Estimated by a model fitted to DFT

Crystal, Symmetry, Case, Method, Result
ferroelectric orthorhombic HfO2, -, nearest-neighbour configuration of one F atom in place of a host O atom and Lu on the Hf sublattice, ML-estimated HSE06, energy gain upon F_O(+1) + Lu_Hf(0) → F_O–Lu_Hf(+1) 0.24 eV
β-Si3N4, -, Al_Si substitutional defect immediately neighbouring a single Al atom replacing Si, estimated HSE06, energy released by the reaction Al_Si(0) + Al_Si(0) + h⁺ → Al_Si–Al_Si(+1) 0.33 eV
fluorite CaF2, -, O on F's site next to Te on F's site, ML-HSE06, binding energy (attraction positive) for O_F(-1) + Te_F(-1) → O_F–Te_F(-2) 0.13 eV
silicon, -, interstitial Co atom in the first coordination shell of Te at a site normally held by Si, ML-estimated HSE06, fixed-charge binding energy (q = +1) 0.45 eV
HfZrO4, Pc, "extra, interstitial potassium atom beside a Na_Zr substitution, an ordered alloy", ML-predicted HSE06, pair binding energy at total charge 0 0.8 eV
wurtzite GaN, -, silicon substituting for nitrogen next to a chromium interstitial, estimated HSE06, pair binding energy (Si_N(-1) + Cr_i(+2) → Si_N–Cr_i(+1)) 2.01 eV
4H-SiC, -, single O interstitial next to an extra Li atom between lattice sites, ML-HSE06, binding energy of the complex formed via Li_i(+1) + O_i(0) → Li_i–O_i(+1) 1.06 eV
monoclinic Ga2O3, -, F_O-Zr_Ga pair, surrogate HSE06, binding energy (positive if they attract) (F_O(+1) + Zr_Ga(+1) → F_O–Zr_Ga(+2)) -0.62 eV
2H-MoS2, P63/mmc, one Te atom in place of a host S atom with O at an interstitial site as its nearest neighbour, ML-predicted HSE06, "complex binding energy, Te_S(0) + O_i(0) → Te_S–O_i(0) -0.09 eV"
theta-Al2O3, C2/m, N replacing an O atom beside substitutional C on the O sublattice, surrogate HSE06, fixed-charge binding energy for C_O(-2) + N_O(-1) → C_O–N_O(-3) -0.67 eV
wurtzite AlN, P63mc, Ag-on-Al substitution in the first coordination shell of Mg occupying one Al site, ML-predicted HSE06, binding energy (positive if they attract) (Ag_Al(-1) + Mg_Al(-1) → Ag_Al–Mg_Al(-2)) -0.26 eV
ZrSiO4, I41/amd, In on the Zr sublattice immediately neighbouring an empty O lattice site, ML-HSE06, association energy for In_Zr(-1) + v_O(+2) → In_Zr–v_O(+1) 1.08 eV
hexagonal La2O3, -, Hf replacing a La atom paired with an In_La substitution, estimated HSE06, binding energy with pair and constituents neutral 0.39 eV
monoclinic ZrO2, P21/c, Mg_Zr-O_i pair, ML-estimated HSE06, stabilization energy of the pair in Mg_Zr(-2) + O_i(-2) → Mg_Zr–O_i(-4) -0.42 eV
zinc-blende GaP, F-43m, Te atom occupying a P site next to interstitial K, surrogate HSE06, binding energy of the pair in charge state +2 -0.34 eV
C, Fd-3m, Ge on C's site next to a vacancy of C, estimated HSE06, binding energy (positive if they attract) (Ge_C(0) + v_C(+1) → Ge_C–v_C(+1)) 5.86 eV
wurtzite ZnO, -, Li atom at an interstitial site beside substitutional Sr on the Zn sublattice, ML-predicted HSE06, binding energy (positive if they attract) (Fermi level at the valence band's top) 0.09 eV
rhombohedral LaAlO3, -, Be on La's site next to Cd on La's site, ML-HSE06, binding energy (positive if they attract) (Be_La(0) + Cd_La(-1) → Be_La–Cd_La(-1)) 0.31 eV
zinc-blende GaAs, F-43m, In on Ga's site next to Mn on Ga's site, ML-predicted HSE06, neutral complex dissociation energy 0.07 eV
quartz (SiO2), P3221, Cu_Si-Mg_Si complex, estimated HSE06, fixed-charge binding energy for Cu_Si(0) + Mg_Si(0) → Cu_Si–Mg_Si(0) 2.82 eV
rock-salt MgO, -, complex of interstitial F and I occupying one O site at nearest-neighbour separation, surrogate HSE06, binding energy (attraction positive) for I_O(+2) + F_i(+1) → I_O–F_i(+3) 1.42 eV
diamond-cubic Ge, Fd-3m, one Na atom in an interstitial position paired with Be at an interstitial site at nearest-neighbour distance, estimated HSE06, equilibrium binding energy at mid-gap 0.44 eV
"crystalline InGaZnO4, with Ga and Zn ordered in rows", -, Ge_In-Co_i complex, estimated HSE06, equilibrium binding energy at mid-gap -0.62 eV
rutile GeO2, -, C substituting for O adjacent to a single Zr atom replacing Ge, ML-predicted HSE06, binding energy associated with C_O(+6) + Zr_Ge(0) → C_O–Zr_Ge(+6) 0.24 eV
hexagonal BN, -, complex of a barium atom occupying a boron site and a nitrogen atom occupying a boron site, ML-estimated HSE06, binding energy (positive if they attract) (Ba_B(-1) + N_B(0) → Ba_B–N_B(-1)) 1.58 eV